Surrogate-model predictions

crystal	case	method	binding energy of the pair in charge state -1 [eV]
monoclinic HfO2	Cu_Hf substitution paired with a potassium interstitial	ML-HSE06	1.48